Crystal; Space group; System; Method; γ_surf [J/m2]
HfTl3; I4/mmm; (110) surface; ML-r2SCAN+rVV10; 0.77